The following values are all machine-learning estimates of the named functional's results, rather than calculations or measurements. Some random noise has been added.

This section concerns the Pt-on-Ga substitution next to substitutional C on the Sb site in GaSb (remark: all defects neutral), whose binding energy in ML-HSE06 is -0.56 eV.
Our ML-HSE06 estimate of the neutral-state binding energy for the S_Se substitutional defect immediately neighbouring the Te-on-Se substitution in monolayer WSe2 is 0.9 eV.
As for N at an interstitial site and Sc at an interstitial site on neighbouring sites in GaSb (F-43m), the complex binding energy (sum of the two neutral formation energies minus that of the neutral pair) with ML-HSE06 comes out at 2.3 eV.
For the pair binding energy of a complex of substitutional Mg on the In site and Sn occupying one In site at nearest-neighbour separation in In0.5Ga0.5As, with In and Ga in alternate (001) planes (the real alloy is mostly random) (remark: all defects neutral), ML-HSE06 yields 1.0 eV.
For the nearest-neighbour configuration of the Sn_Mo substitutional defect and a single S vacancy in monolayer MoS2, the pair dissociation energy (energy needed to split the neutral pair into isolated neutral defects) expected from ML-HSE06 is 2.19 eV.
The ML-HSE06 functional places the binding energy (cost of moving the two defects far apart, all species neutral) for Sb occupying one S site immediately neighbouring one Ag atom in place of a host W atom in monolayer WS2 at about 1.3 eV.
Property: pair binding energy (neutral charge states, negative if unbound); system: the nearest-neighbour pair of a vacant N site and Ru at an interstitial site in AlN; ML-HSE06 value: 4.4 eV.
In ML-HSE06, the defect-pair binding energy associated with one Mn atom adsorbed on the sheet paired with the Ru_W substitutional defect at nearest-neighbour distance in monolayer WS2 (remark: all defects neutral) is about 2.89 eV.
The ML-HSE06 value of the defect-pair binding energy (all species neutral, positive for attraction) for N on the O sublattice and an interstitial Zn atom in adjacent positions in the rhombohedral LaAlO3 lattice is 4.01 eV.
Density functional theory with ML-HSE06 puts the defect-defect binding energy for Au substituting for Ti as a nearest neighbour of La occupying one Ti site in SrTiO3 (remark: all defects neutral) at about 0.4 eV.
For a system consisting of interstitial Ni captured by an empty Cd lattice site in CdTe (F-43m), the ML-HSE06 binding energy (cost of moving the two defects far apart, all species neutral) is about 2.6 eV.
As for the nearest-neighbour pair of Cl occupying one O site and an extra Zn atom between lattice sites in ZnO (P63mc), the pair binding energy (neutral charge states, negative if unbound) with ML-HSE06 comes out at -0.8 eV.
In ML-HSE06, the defect binding energy (pair and separate parts all uncharged, positive means bound) associated with the Na-on-Si substitution and the Pd-on-Si substitution side by side in α-quartz SiO2 is 3.8 eV.
We report the ML-HSE06 defect-defect binding energy for the nearest-neighbour configuration of a vacancy left by a missing O atom and one Cu atom in place of a host La atom in rhombohedral LaAlO3 (remark: all defects neutral) as 5.7 eV.
Evaluating the pair binding energy (energy of the isolated neutral defects minus that of the neutral pair) for an extra Mn atom between lattice sites and the Cu_i defect side by side in zinc-blende InP with ML-HSE06 gives 0.6 eV.
